Sc2Ti4In2N (space group I4/mmm, tetragonal)
functional: ML-r2SCAN meta-GGA
bulk modulus: 105 GPa

amorphous Zr66La21W13 oxide
functional: ML-r2SCAN+rVV10
remark: a learned potential made the glass
per-atom formation energy: -3.47 eV/atom

B0.59Mg0.41O0.82N0.32 glass
functional: ML-r2SCAN meta-GGA
remark: a learned potential made the glass
DC dielectric constant: 7.11

Ca6PN2Br3 (space group C2/m, monoclinic), neodymium incorporated on the calcium sublattice
functional: ML-r2SCAN with HSE06 band edges
remark: further charges may be stable; 4f levels left out
(+/0) thermodynamic transition level above the valence band edge: 2.49 eV

NbC (100)/ML ZrS2 contact
functional: ML-r2SCAN+rVV10 with HSE06 band edges
remark: this method failed a lab check
barrier height ΦBn: 0.31 eV

MgSe (space group R3m, rhombohedral), interstitial hydrogen atom, in the growth that favours it most
functional: ML-r2SCAN with HSE06 band edges
remark: further charges may be stable
E_form (EF at midgap): 1.98 eV

Ag (111)/PbWO4 (001) (scheelite structure)
functional: ML-r2SCAN+rVV10 with HSE06 band edges
barrier height ΦBn: 1.20 eV

Ba2SeF2 (space group P-3m1, trigonal), sulfur incorporated on the fluorine sublattice, in the growth that favours it most
functional: ML-r2SCAN+rVV10 with HSE06 band edges
remark: further charges may be stable
E_form (EF at midgap): 1.54 eV

Li2Pd5Si (space group Cmcm, orthorhombic)
functional: ML-r2SCAN meta-GGA
free-carrier plasma frequency: 4.18 eV

AlInN2 (010) [wurtzite (10-10)] contacted by Rh (110)
functional: ML-r2SCAN+rVV10 with HSE06 band edges
remark: this method failed a lab check
barrier height ΦBn: 0.88 eV

Ti4TaIn3 (space group I4/mmm, tetragonal)
functional: ML-r2SCAN meta-GGA
ΔHf: -0.19 eV/atom

Ag2ZnBi2S5 (space group Cm), Sc on Zn's site
functional: ML-DD-RSH-CAM
remark: further charges may be stable
(+/0) thermodynamic transition level above the valence band edge: 1.55 eV

SiO2–Y2O3–Ta2O5–TiO2 glass (73.4 mol% SiO2, 11.8 mol% Y2O3, 6.5 mol% Ta2O5, 8.3 mol% TiO2)
functional: ML-r2SCAN meta-GGA
remark: a learned potential made the glass
ΔE_form: -3.10 eV/atom

amorphous HfO2 with a largely disordered Hf3Pd overlayer, interfacial oxygen 4.5 nm⁻²
functional: ML-r2SCAN meta-GGA
remark: a learned potential made the glass; this method failed a lab check
Φm,eff: 3.56 eV

amorphous Al₀.₄₄Si₀.₄₁Nb₀.₁₅OxNy (N/(N+O) = 0.47)
functional: ML-r2SCAN+rVV10
remark: a learned potential made the glass
Young's modulus: 167 GPa

rock-salt NbN (100) on Ti2AlN (0001)
functional: ML-r2SCAN+rVV10
remark: this method failed a lab check
work of separation: 3.81 J/m2